README: all listed values are machine-learned estimates of what the stated method would give and should not be cited as calculations or measurements. Some random noise has been added.

This section concerns NiAl(110) bonded to CoSi2(111) (fluorite structure) with Cl impurities at 1.0e15 cm⁻² in between (remark: not checked against measurements), whose relaxed separation energy per unit area in surrogate r²SCAN is about 0.3 J/m^2.
Entry for Al3Sc(111) on SiC(11-20) (4H structure) with 0.44 ML of Mn between them (remark: this method failed its lab check): surrogate r²SCAN+rVV10 interfacial work of separation (both surfaces relaxed, impurity retained by the one that binds it more strongly) = 3.5 J/m^2.
Surrogate r²SCAN+rVV10 predicts the relaxed separation energy per unit area for the Pd(001)/O-terminated PtCoO2(0001) (delafossite structure) interface with 9.7e14 atoms/cm² of N (remark: this method has passed no lab check, and failed one on pairs that react) to be 1.1 J/m^2.
At the surrogate r²SCAN+rVV10 level, the relaxed adhesion energy (work per area to split the interface, minimized over which surface keeps the impurity) for Rh(111) deposited over an amount of Al equivalent to 0.55 ML on ZrO2(-111) (baddeleyite structure) (remark: this method failed a lab check: a work of adhesion's change between two substrates) is 1.8 J/m^2.
For the relaxed interfacial work of separation for an interface holding S at a coverage of 1 ML between Pd(001) and BaO-terminated BaTiO3(001) (cubic perovskite structure) (remark: this method failed a lab check: a work of adhesion's change between two substrates), the surrogate r²SCAN+rVV10 value is about 0.8 J/m^2.
The surrogate r²SCAN+rVV10 relaxed work of adhesion for Ir(001) deposited over Cl at a dose of 5.2e14 cm^-2 on Ga2O3(11-20) (corundum structure) (remark: this method failed a lab check: a work of adhesion's change between two substrates) is 0.8 J/m^2.
In this work, the film-substrate work of separation (including relaxation, with the impurity remaining on the surface where it is more stable) for Cu(111) on TaN-terminated TaN(11-21) (ε-TaN structure) with 2.9e14 Ti atoms per square centimetre between them (remark: this method has passed no lab check, and failed one on pairs that react) at the surrogate r²SCAN+rVV10 level is 3.20 J/m^2.
Applied to the Nb(110)/HfN(110) (rock salt structure) interface after the addition of Cl impurities at 2.3e14 cm⁻² (remark: this method has passed no lab check, and failed one on pairs that react), surrogate r²SCAN+rVV10 gives the separation energy per unit area (after relaxation, impurity kept on the side that minimizes the energy) as about 2.09 J/m^2.
For the film-substrate work of separation (including relaxation, with the impurity remaining on the surface where it is more stable) of In(101) on TiSi(210) (FeB structure) with 1.3e15 atoms/cm² of H trapped beneath the film (remark: not checked against measurements), surrogate r²SCAN yields 0.28 J/m^2.
This section concerns the Co(0001)/PdCoO2(01-12) (delafossite structure) stack with 7.3e14 atoms/cm² of H between the layers (remark: not checked against measurements), whose relaxed adhesion energy (work per area to split the interface, minimized over which surface keeps the impurity) in surrogate r²SCAN is about 2.02 J/m^2.
In the surrogate r²SCAN description of Mo(110) deposited over a sheet density of 8.8e14 H atoms per cm² on TaN-terminated Ta2N(11-21) (ε-Fe2N structure) (remark: not checked against measurements), the separation energy per unit area (after relaxation, impurity kept on the side that minimizes the energy) is 3.0 J/m^2.
With exchange and correlation described by surrogate r²SCAN+rVV10, the work of separation after relaxation for ZnTiO3(0001) (ilmenite structure) coated with Ir(111), with 3/4 ML of C at the boundary (remark: this method failed a lab check: a work of adhesion's change between two substrates) is about 1.17 J/m^2.
